Approximate values from a learned model for materials that may not exist (not first-principles results):

We ran ML-r2SCAN on CdGa2O4 (space group Fd-3m) (temperature: 300) and found that its isotope-pure κph at room temperature, averaged over directions (BTE, r2SCAN) is 10.6 W/(m·K).
We ran ML-r2SCAN on NbHgO₃ (space group I4₁22, tetragonal) and found that its isotope-pure κph at room temperature, averaged over directions (BTE, r2SCAN) is 1.86 W/(m·K).
We ran ML-r2SCAN+rVV10 on AuMgRbSe₂ (space group Cmme, orthorhombic) (temperature: 300) and found that its isotope-pure κph at room temperature, averaged over directions (BTE, r2SCAN) is 0.65 W/(m·K).
We ran ML-r2SCAN on B₃AsO₆ (space group P2₁3, cubic) and found that its isotope-pure κph at room temperature, averaged over directions (BTE, r2SCAN) is 0.85 W/(m·K).
When Ga₂Zn₆Li₃BS₁₂ (space group I-42m, tetragonal) (at 300 K) is calculated with ML-r2SCAN+rVV10, the isotopically pure lattice thermal conductivity is 11.0 W/(m·K).
We ran ML-r2SCAN+rVV10 on lithium metavanadate (space group R-3, rhombohedral) and found that its isotope-pure κph at room temperature, averaged over directions (BTE, r2SCAN) is 4.8 W/(m·K).
We ran ML-r2SCAN on gadolinium metaborate (space group Cc, monoclinic) (at 300 K) and found that its isotopically pure lattice thermal conductivity is 3.08 W/(m·K).
When VBeSc₃S₇ (space group P6₃, hexagonal) (at 300 K) is calculated with ML-r2SCAN, the isotopically pure lattice thermal conductivity is 3.4 W/(m·K).
When BaCsB₃O₆ (space group P1, triclinic) (at 300 K) is calculated with ML-r2SCAN, the isotopically pure lattice thermal conductivity is 1.03 W/(m·K).
We ran ML-r2SCAN on MgTl2Rh2Se3S4 (space group Pnma) and found that its isotope-pure κph at room temperature, averaged over directions (BTE, r2SCAN) is 1.61 W/(m·K).
We ran ML-r2SCAN on Zn₂CaAs₂ (space group P-3m1, trigonal) and found that its isotope-pure κph at room temperature, averaged over directions (BTE, r2SCAN) is 5.1 W/(m·K).
When CdLi₂SiO₄ (space group R3m, rhombohedral) (at 300 K) is calculated with ML-r2SCAN, the isotopically pure lattice thermal conductivity is 7.0 W/(m·K).
When Tl2Ba2Pb2Zn3Ge4Se16 (space group I-42d) (temperature: 300) is calculated with ML-r2SCAN, the isotope-pure κph at room temperature, averaged over directions (BTE, r2SCAN) is 0.293 W/(m·K).
When BiMnO(SbO4) (space group P-1) (at 300 K) is calculated with ML-r2SCAN+U, the isotopically pure lattice thermal conductivity is 3.4 W/(m·K).
We ran ML-r2SCAN+rVV10 on MgCd3S4 (space group P-43m) (at 300 K) and found that its isotopically pure lattice thermal conductivity is 8.4 W/(m·K).
We ran ML-r2SCAN+rVV10 on ScCsSb₂Se₅ (space group Pnma, orthorhombic) and found that its isotope-pure κph at room temperature, averaged over directions (BTE, r2SCAN) is 0.79 W/(m·K).
When SmCs₂P₂S₇ (space group C2, monoclinic) (at 300 K) is calculated with ML-r2SCAN+rVV10, the isotopically pure lattice thermal conductivity is 0.64 W/(m·K).
When TiLiKS₃ (space group C2/m, monoclinic) is calculated with ML-r2SCAN+rVV10, the isotope-pure κph at room temperature, averaged over directions (BTE, r2SCAN) is 1.53 W/(m·K).
We ran ML-r2SCAN on Cu₂Ge₃Au₄Se₉ (space group Cmcm, orthorhombic) and found that its isotope-pure κph at room temperature, averaged over directions (BTE, r2SCAN) is 0.67 W/(m·K).
When MoYO₄ (space group P2₁/c, monoclinic) (at 300 K) is calculated with ML-r2SCAN+U, the isotopically pure lattice thermal conductivity is 3.6 W/(m·K).
We ran ML-r2SCAN on Ru3IrHgSb9Te3 (space group R3) (temperature: 300) and found that its isotope-pure κph at room temperature, averaged over directions (BTE, r2SCAN) is 5.9 W/(m·K).
We ran ML-r2SCAN+rVV10 on Mg3H4O (space group R-3m) and found that its isotope-pure κph at room temperature, averaged over directions (BTE, r2SCAN) is 21.6 W/(m·K).
When La₂OCl₄ (space group P2₁/m, monoclinic) is calculated with ML-r2SCAN, the isotope-pure κph at room temperature, averaged over directions (BTE, r2SCAN) is 1.45 W/(m·K).
We ran ML-r2SCAN on perovskite OsNaO₃ (at 300 K) and found that its isotopically pure lattice thermal conductivity is 9.5 W/(m·K).